Estimated by a model fitted to DFT

monoclinic HfO2, N at an interstitial site next to the P-on-Hf substitution
functional: ML-estimated HSE06
association energy for P_Hf(+1) + N_i(-3) → P_Hf–N_i(-2): 2.54 eV

4H-SiC, B on C's site next to F on Si's site
functional: ML-predicted HSE06
binding energy (Fermi level at the valence band's top): 2.61 eV